Ti5YMg6 [Cmmm]
functional: ML-r2SCAN
enthalpy of formation: 0.07 eV atom⁻¹

orthorhombic TiLu2O5 [Pnma], pair of Lu_Ti and Ti_Lu antisite defects, charge: 0
functional: ML-r2SCAN
E_f (close antisite pair): 2.75 eV